Neural-network predictions for real and hypothetical materials

When MgZrRuIr (F-43m) is calculated with ML-r2SCAN, the enthalpy of formation is -0.61 eV/atom. We ran ML-r²SCAN+rVV10 on a-Si–Al–Na–O (29.5 at.% Si, 3.8 at.% Al, 1.4 at.% Na and 65.3 at.% O) (remark: a learned potential made the glass) and found that its Young's modulus (Y) is 69 GPa.